Surrogate-model predictions

Q: What does surrogate DFT (r2SCAN) give for Ba migration by the interstitial mechanism in Si [Fd-3m] (diamond-cubic, charge +2)?
A: The migration barrier is 1.22 eV.

Q: What does surrogate DFT (r2SCAN) give for Ru diffusing interstitially in zinc sulphide (ZnS) [F-43m] (zinc-blende, charge state 0)?
A: The migration barrier is 0.98 eV.

Task: estimate the ML-estimated DFT (r2SCAN) result for Ge migration by the interstitial mechanism in ZrO2 [P42/nmc] (tetragonal, charge +4).
Answer: migration barrier 2.32 eV

Q: What does estimated DFT (r2SCAN) give for Bi diffusing interstitially in silicon nitride (Si₃N₄) [P6₃/m] (β-phase, charge state -1)?
A: The migration barrier is 0.29 eV.

Task: estimate the ML-estimated hybrid DFT (HSE06) result for Co diffusing interstitially in hafnium silicate (HfSiO₄) [I4₁/amd] (zircon-type, charge state +3).
Answer: migration barrier 1.08 eV

Task: estimate the surrogate DFT (r2SCAN) result for vacancy-mediated Cl diffusion on the Si sublattice in silicon carbide (SiC) [F-43m] (3C, charge state -1).
Answer: migration barrier 4.53 eV

Task: estimate the ML-predicted DFT (r2SCAN) result for Ta diffusing interstitially in titanium dioxide (TiO₂) [I4₁/amd] (anatase, charge state +3).
Answer: migration barrier 1.7 eV

Task: estimate the estimated DFT (r2SCAN) result for As diffusing interstitially in gallium phosphide (GaP) [F-43m] (zinc-blende, charge state +1).
Answer: migration barrier 0.6 eV

Task: estimate the ML-predicted DFT (r2SCAN) result for Ge migration by the vacancy mechanism in ZnO [P63mc] (wurtzite, on Zn's site, paired with a vacancy of Zn, charge 0).
Answer: migration barrier 1.7 eV

Q: What does surrogate DFT (r2SCAN) give for vacancy-mediated O diffusion on the Al sublattice in aluminum (Al) [Fm-3m] (fcc)?
A: The migration barrier is 0.78 eV.

Q: What does ML-predicted DFT (r2SCAN) give for Br diffusing interstitially in gallium(III) oxide (Ga₂O₃) [C2/m] (β-phase, charge state +3)?
A: The migration barrier is 0.73 eV.

Q: What does estimated hybrid DFT (HSE06) give for Pd migration by the interstitial mechanism in InGaAs2 [P-4m2] (ordered zinc-blende, charge +2)?
A: The migration barrier is 0.63 eV.